Properties predicted by machine learning for known or invented materials:

Crystal & Symmetry & System & Theory & Result \\
\hline
Sn$_5$AsSe$_4$ & I4/mmm, #139 & - & ML-r2SCAN+rVV10 & plasma frequency ω$_p$ 3.46 eV \\
CsBaTa2Sb6 & Fm-3m & (311) surface & ML-r2SCAN+rVV10 & surface energy σ 0.48 J/m2 \\